calcium gallium nitride Ca3Ga2N4 in C2/c by ML-r²SCAN -> vibrational free energy F_vib at T = 298 K 32 meV per atom
Cs2(SeH)Br in P4/nmm by ML-r2SCAN+rVV10 shifted to the HSE06 gap -> no(589 nm) 1.79
Ho-Pd-Bi compound Ho6PdBi2 in P-62m by ML-r²SCAN -> luminous transmittance T_lum for a 10 nm thin film 34.9 %
Ra3CaMn2O8 in P4mm, at 300 K by ML-r2SCAN+U -> median τph (heat carriers) 12.3 ps
non-crystalline Ge8As13Te35Se44 (at.%) by ML-r2SCAN+rVV10 (remark: a learned potential made the glass) -> average atomic coordination 2.4
magnesium zinc titanium oxide MgZnTiO4 in R-3 by ML-r²SCAN -> highest lattice vibrational frequency 842 cm⁻¹
Ca-Ir-Al compound CaIrAl6 in P4/mmm by ML-r²SCAN -> dip reflectance 46.7 %
AlVSi4O14 in P21 by ML-r2SCAN+U -> longitudinal speed of sound 5.42 km s⁻¹
AcWSi4 in Cmmm by ML-r²SCAN -> interband imaginary permittivity ε″ at 1 eV 19.3
Sc-Pd-Ir-Er compound Sc2Pd3IrEr2 in P4 by ML-r²SCAN -> modulus of elasticity 100 GPa
calcium vanadium copper oxide CaV2Cu2O9 in Pnnm by ML-r2SCAN+U -> effective mass of holes in the c direction 4.9 m_0
Ta2AsSe in P-6m2 by ML-r2SCAN+rVV10 -> energy of cohesion 6.19 eV per atom